Approximate values from a learned model for possibly hypothetical materials (not calculations).

Calculations on amorphous aluminum silicon scandium oxynitride (Al0.45Si0.28Sc0.27O1.172N0.312) with ML-r2SCAN meta-GGA (remark: a learned potential made the glass) yield a predicted band gap including tail states of 3.31 eV.

Calculations on amorphous Ge–As–Te–Se (13 at.% Ge, 41 at.% As, 16 at.% Te and 30 at.% Se) with ML-r²SCAN+D3 (remark: a learned potential made the glass) yield a predicted E_g excluding tail states of 1.35 eV.

Calculations on amorphous Sb19Se68Te13 with ML-HSE06 hybrid DFT (remark: a learned potential made the glass) yield a predicted E_g excluding tail states of 1.39 eV.

With ML-HSE06 hybrid DFT, we obtain for amorphous Al39Si35Ta26 oxynitride with 27% N (remark: a learned potential made the glass) a predicted band gap including tail states of 3.70 eV.

With ML-HSE06 hybrid DFT, we obtain for amorphous Ga–As–Te–S (4 at.% Ga, 12 at.% As, 78 at.% Te and 6 at.% S) (remark: a learned potential made the glass) a predicted E_g excluding tail states of 1.22 eV.

Calculations on amorphous Si–As–Sb–Se–S (18 at.% Si, 19 at.% As, 19 at.% Sb, 28 at.% Se and 16 at.% S) with ML-HSE06 hybrid DFT (remark: a learned potential made the glass) yield a predicted E_g excluding tail states of 2.07 eV.

Calculations on amorphous germanium titanium oxide (Ti/(Ge+Ti) = 0.23) with ML-HSE06 hybrid DFT (remark: a learned potential made the glass) yield a predicted band gap including tail states of 4.71 eV.

Calculations on amorphous Ga–Sb–Te–Se (27 at.% Ga, 19 at.% Sb, 27 at.% Te and 27 at.% Se) with ML-HSE06 hybrid DFT (remark: a learned potential made the glass) yield a predicted E_g excluding tail states of 1.81 eV.

Calculations on amorphous Ge–Sb–Se (22 at.% Ge, 15 at.% Sb and 63 at.% Se) with ML-HSE06 hybrid DFT (remark: a learned potential made the glass) yield a predicted E_g excluding tail states of 2.17 eV.

Calculations on amorphous Si–As–Sb–S (34 at.% Si, 24 at.% As, 19 at.% Sb and 23 at.% S) with ML-r²SCAN+D3 (remark: a learned potential made the glass) yield a predicted E_g excluding tail states of 1.42 eV.

Calculations on amorphous Ga0.53Ta0.35Al0.12Ox with ML-HSE06 hybrid DFT (remark: a learned potential made the glass) yield a predicted band gap including tail states of 4.77 eV.

With ML-r2SCAN meta-GGA, we obtain for amorphous Ta0.75Mg0.21Sr0.04Ox (remark: a learned potential made the glass) a predicted band gap including tail states of 3.69 eV.